Output of a DFT surrogate for possibly hypothetical materials

According to ML-HSE, the (11-20) face of scandium orthoniobate (ScNbO4) [R3m] (from the bulk band edges) has an IP of 8.23 eV.
According to ML-r²SCAN, Tb(SO3)F(2 2 -1) [P21/m] (from the bulk band edges) (remark: 4f levels left out) has an IP of 7.18 eV.
According to ML-HSE, the (110) surface of SrZrF6 [Cmme] (from the bulk band edges) has an IP of 10.37 eV.
According to ML-r²SCAN+rVV10, Al9Zn4GeBi3Te23(1 1 -1) [P21/c] (from the bulk band edges) has an IP of 5.27 eV.